compound & space group & method & predicted bandgap [eV] \\
\hline
Th2SiSe2 & R-3m & ML-HSE06+D3 & 0.4 \\
TaScO$_3$S & P2$_1$/c & ML-DFT-HSE06 & 2.9 \\